Estimates for ideal, clean interfaces

ML-estimated r2SCAN+rVV10 predicts that an orthorhombic SrRuO3(010)/cubic Cu3TaSe4(110) junction (remark: this method failed a lab check: work of separation) has a work of separation of 0.91 J/m2.
ML-estimated r2SCAN+rVV10 predicts that a hexagonal SrPd5(10-10)/tetragonal WSi2(001) junction has a work of separation of 4.19 J/m2.
ML-estimated r2SCAN+rVV10 predicts that the Y2Si2O7(110)/V(110) interface (remark: this method failed a lab check: a work of adhesion's change between two substrates) has a work of separation of 1.64 J/m2.
ML-estimated r2SCAN+rVV10 gives I41/amd Sn(110) on R-3m CuAlO2(11-20) (remark: this method failed a lab check: work of separation) a work of separation of 0.88 J/m2.